Rough figures, taken from calculations and perturbed at random

We ran approximate DFT-HSE06 on a nitrogen–strontium defect pair (N_O–Sr_Hf) in polar orthorhombic HfO₂ (Pca2₁) (remark: the host may rearrange around N_O–Sr_Hf(+5); N_O–Sr_Hf(+5) may not be converged; the host may rearrange around N_O–Sr_Hf(+3)) and found that its (+5/+3) CTL above the VBM is 0.42 eV.